| Crystal | Space group | Method | Hole mass [m_e] |
|---|---|---|---|
| RbIn₅S₆ | P2₁/m | ML-r2SCAN+rVV10 | 1.03 |
| Nb₃VCrO₁₂ | C2 | ML-r2SCAN | 6.1 |
| C₁₂H₁₄O₃ | P1̄ | ML-r2SCAN+rVV10 | 9.1 |
| Ba₃SrIr₈Se₂₄ | Pmma | ML-r2SCAN | 1.62 |